Learned estimates of DFT results for real and hypothetical materials (not calculations):

We ran ML-r²SCAN+rVV10 on a neutral scandium monovacancy in ScInAg2Te4 (No. 82) (Sc-rich) and found that its formation energy E_f is 4.8 eV.
When Ba on Cs's site in CsTa3O6(SeO3)2 (P-3m1) is calculated with ML-hybrid DFT (HSE06) (remark: further charges may be stable), the donor level (0/1+) above Ev is 4.2 eV.
When Sn2AgRh3 (No. 12) is calculated with ML-DFT (r2SCAN), the ωp is 3.8 eV.
When ZrCrS4 (No. 109) is calculated with ML-DFT (r2SCAN), the estimated Eg is 0.0 eV.
When CrGe15O7C17 (No. 1) is calculated with ML-DFT (r2SCAN), the estimated Eg is 1.1 eV.
We ran ML-DFT (r2SCAN) on the a-SiO2/a-HfO2 interface with BeO_x interlayer (remark: a learned potential made the glass; this method failed a lab check; the HfO2 is largely crystalline) and found that its Vt shift is 0.05 V.
When praseodymium oxysulfide(001) surface (No. 139) (from the bulk band edges) is calculated with ML-hybrid DFT (HSE06) (remark: 4f levels left out), the E_vac − E_VBM is 6.8 eV.
When Ru2Ba (No. 74) is calculated with ML-DFT (r2SCAN), the ωp is 4.0 eV.
We ran ML-r²SCAN+rVV10 on glassy hafnium-nickel-hydrogen (67 at.% Hf, 22 at.% Ni and 11 at.% H, 1.956 g/cc) (remark: a learned potential made the glass) and found that its ΔEf is -0.2 eV/atom.
When β-AlGaO3/β-Al0.75In0.25GaO3 on β-In0.25Ga1.75O3(010) is calculated with an ML model of a dielectric-dependent hybrid + spin-orbit coupling (remark: this method failed a lab check), the conduction band offset of β-Al0.75In0.25GaO3 with respect to β-AlGaO3 is -0.5 eV.
We ran ML-DFT (r2SCAN) on HfZrCo2B4W3 (No. 187) and found that its ωp is 2.5 eV.
When glassy Zr-Ta-Hf-O (cation ratio Zr:Ta:Hf = 46:39:15) is calculated with ML-r²SCAN+rVV10 (remark: a learned potential made the glass), the density ρ is 7.1 g/cm^3.